Estimated by a model fitted to DFT

| Compound | Functional | Remark | Work of separation W_sep [J/m^2] |
|---|---|---|---|
| F-43m CuI(100)/Pm-3m ScF3(110) | surrogate r²SCAN+rVV10 | - | 0.42 |
| I41md TaAs(001)/Fd-3m NdPt2(100) | surrogate r²SCAN+rVV10 | - | 3.7 |
| P6/mmm SrAg5(0001)/I-42d AgGaS2(103) | surrogate r²SCAN+rVV10 | this method failed a lab check: work of separation | 1.45 |
| Pnma Pt2Ge3(001) on P-3m1 SrZn2P2(0001) | surrogate r²SCAN+rVV10 | this method failed a lab check: work of separation | 1.13 |
| P-6m2 ZrTe(11-20)/Fm-3m Rb2O(110) | surrogate r²SCAN+rVV10 | this method failed a lab check: work of separation | 1.52 |
| P41212 Ti5Si4(001)/I4/mcm W5Si3(100) | surrogate r²SCAN+rVV10 | - | 3.56 |
| P63/mmc Ti3AlC2(0001) on Pm-3m KMnF3(111) | surrogate r²SCAN+rVV10 | this method failed a lab check: work of separation | 2.61 |
| Nb(110) on CoSi(110) (FeSi structure) | surrogate r²SCAN+rVV10 | this method has passed no lab check, and failed one on pairs that react | 3.91 |
| I4/m Nb5Te4(110)/Fd-3m HfMo2(110) | surrogate r²SCAN+rVV10 | - | 2.41 |
| Pnma PtGe(001)/Cmcm NiB(010) | surrogate r²SCAN+rVV10 | - | 2.25 |
| P6222 NbSi2(0001)/Fm-3m LiI(110) | surrogate r²SCAN+rVV10 | this method failed a lab check: work of separation | 0.71 |
| P4132 Mo3Al2C(100)/Fm-3m Ir(110) | surrogate r²SCAN+rVV10 | - | 5.45 |
| R-3m RbHoS2(0001)/P-3m1 Pr2O3(0001) | surrogate r²SCAN+rVV10 | - | 0.21 |
| P63/mmc VP(10-10)/P213 FeSi(100) | surrogate r²SCAN+rVV10 | this method failed a lab check: work of separation | 3.19 |
| Pnma YAlO3(001)/Fm-3m Cs2TeCl6(110) | surrogate r²SCAN+rVV10 | - | 0.45 |
| I4/mmm NbGa3(112)/P6/mmm ZrB2(0001) | surrogate r²SCAN+rVV10 | - | 3.93 |
| P63/mmc TiSe(10-10)/I-42m Ag2ZnSnS4(001) | surrogate r²SCAN+rVV10 | this method failed a lab check: work of separation | 0.39 |
| Pnma Ni3B(001)/I41/amd WB(001) | surrogate r²SCAN+rVV10 | - | 4.95 |
| Pnma Ni2Si(001) on Pm-3m FeNi3(100) | surrogate r²SCAN+rVV10 | - | 4.77 |
| Fm-3m ScS(100)/P-1 Nb2Se9(001) | surrogate r²SCAN+rVV10 | this method failed a lab check: work of separation | 1.08 |
| Fm-3m Au(110)/Immm CsS(101) | surrogate r²SCAN+rVV10 | this method failed a lab check: work of separation | 0.64 |
| Fm-3m ScSb(100)/Fm-3m LiF(100) | surrogate r²SCAN+rVV10 | this method failed a lab check: work of separation | 0.35 |
| P63/mmc Zr(10-11)/Fddd TiGe2(111) | surrogate r²SCAN+rVV10 | - | 3.47 |
| Pm-3m Ni3Ge(110) on Pm-3m PdCu3(110) | surrogate r²SCAN+rVV10 | - | 4.7 |
| I4/m Nb4N5(001)/P42/mnm RuO2(110) | surrogate r²SCAN+rVV10 | - | 2.72 |
| Pm-3m YbIn(111) on P3121 BeF2(10-11) | surrogate r²SCAN+rVV10 | this method failed a lab check: work of separation | 1.01 |
| C2/m As2Te3(001)/P-6m2 InSe(0001) | surrogate r²SCAN+rVV10 | - | 0.24 |
| C2/m Ni3Sn4(001) on Fddd Ag2SO4(011) | surrogate r²SCAN+rVV10 | this method failed a lab check: work of separation | 1.17 |
| Fd-3m LaMg2(110)/F-43m InAs(110) | surrogate r²SCAN+rVV10 | this method failed a lab check: work of separation | 1.88 |
| I4/mmm SrGa4(112)/Imm2 Cu2SnTe3(010) | surrogate r²SCAN+rVV10 | - | 0.92 |
| Pmn21 Cu2HgSiS4(010)/C2/c LuNbO4(22-1) | surrogate r²SCAN+rVV10 | - | 0.7 |
| P4/mmm FePd(101)/I41md NbAs(001) | surrogate r²SCAN+rVV10 | - | 3.84 |